{"formula": "film of rhombohedral ScBO3(10-11) on tetragonal CuGaSe2(110)", "xc": "ML-r2SCAN+rVV10", "remark": "this method failed a lab check", "separation work [J/m^2]": 0.72}
{"formula": "film of trigonal Ta2C(10-10) on cubic TaN(100)", "xc": "ML-r2SCAN+rVV10", "remark": "this method failed a lab check", "separation work [J/m^2]": 4.27}
{"formula": "film of monoclinic Pt5Se4(001) on tetragonal NbP(001)", "xc": "ML-r2SCAN+rVV10", "remark": "this method failed a lab check", "separation work [J/m^2]": 2.96}
{"formula": "film of tetragonal Ba2OTe(001) on orthorhombic ZrTe5(010)", "xc": "ML-r2SCAN+rVV10", "remark": "this method failed a lab check", "separation work [J/m^2]": 0.27}
{"formula": "film of tetragonal BaTe3(100) on tetragonal Bi2O2Se(103)", "xc": "ML-r2SCAN+rVV10", "remark": "this method failed a lab check", "separation work [J/m^2]": 0.44}
{"formula": "R-3c RhF3(10-14) on Immm K2PtS2(001)", "xc": "ML-r2SCAN+rVV10", "remark": "this method failed a lab check", "separation work [J/m^2]": 1.74}
{"formula": "Fm-3m Rh(111) on C2/m MgV2O6(10-1)", "xc": "ML-r2SCAN+rVV10", "remark": "this method failed a lab check", "separation work [J/m^2]": 1.13}
{"formula": "R-3m PtCoO2(01-12) on Pm-3n W(111)", "xc": "ML-r2SCAN+rVV10", "remark": "this method failed a lab check", "separation work [J/m^2]": 4.07}
{"formula": "film of hexagonal PtSb(10-10) on bixbyite Ho2O3(100)", "xc": "ML-r2SCAN+rVV10", "remark": "this method failed a lab check", "separation work [J/m^2]": 1.09}
{"formula": "film of cubic RbCl(100) on hexagonal TiB2(10-11)", "xc": "ML-r2SCAN+rVV10", "remark": "this method failed a lab check", "separation work [J/m^2]": 0.43}
{"formula": "Fm-3m Ag(110) on P213 RuSi(110)", "xc": "ML-r2SCAN+rVV10", "remark": "this method failed a lab check", "separation work [J/m^2]": 2.49}
{"formula": "film of cubic Ba3SnO(110) on rhombohedral Bi2Te2S(0001)", "xc": "ML-r2SCAN+rVV10", "remark": "this method failed a lab check", "separation work [J/m^2]": 0.80}
{"formula": "film of tetragonal BaTe3(001) on cubic CdS(110)", "xc": "ML-r2SCAN+rVV10", "remark": "this method failed a lab check", "separation work [J/m^2]": 0.39}
{"formula": "film of monoclinic Nb2Se(100) on tetragonal PrOBr(001)", "xc": "ML-r2SCAN+rVV10", "remark": "this method failed a lab check", "separation work [J/m^2]": 0.38}
{"formula": "film of monoclinic Nb2Se(001) on cubic CoGa(111)", "xc": "ML-r2SCAN+rVV10", "remark": "this method failed a lab check", "separation work [J/m^2]": 2.33}
{"formula": "P4/mmm FePt(001) on F-43m NiMnSb(100)", "xc": "ML-r2SCAN+rVV10", "remark": "this method failed a lab check", "separation work [J/m^2]": 3.94}
{"formula": "film of tetragonal MgAs4(100) on rhombohedral GeTe(11-20)", "xc": "ML-r2SCAN+rVV10", "remark": "this method failed a lab check", "separation work [J/m^2]": 0.52}
{"formula": "film of hexagonal Tm(10-11) on cubic SrO(100)", "xc": "ML-r2SCAN+rVV10", "remark": "this method failed a lab check", "separation work [J/m^2]": 1.20}
{"formula": "Fm-3m ScAs(100) on Pmna PdP2O6(210)", "xc": "ML-r2SCAN+rVV10", "remark": "this method failed a lab check", "separation work [J/m^2]": 1.32}
{"formula": "R-3m PdCoO2(01-12) on P213 RuSi(100)", "xc": "ML-r2SCAN+rVV10", "remark": "this method failed a lab check", "separation work [J/m^2]": 2.43}
{"formula": "film of cubic YbHg(110) on tetragonal Cu2ZnGeSe4(001)", "xc": "ML-r2SCAN+rVV10", "remark": "this method failed a lab check", "separation work [J/m^2]": 1.65}
{"formula": "film of t-ZrO2(100) on cubic perovskite KMgH3(100)", "xc": "ML-r2SCAN+rVV10", "remark": "this method failed a lab check", "separation work [J/m^2]": 0.99}
{"formula": "film of cubic AlP(110) on orthorhombic Ba2ZnSb2(010)", "xc": "ML-r2SCAN+rVV10", "remark": "this method failed a lab check", "separation work [J/m^2]": 0.62}
{"formula": "film of orthorhombic ZrGe2(001) on rhombohedral KSmS2(10-14), coincidence cell 2", "xc": "ML-r2SCAN+rVV10", "remark": "this method failed a lab check", "separation work [J/m^2]": 0.72}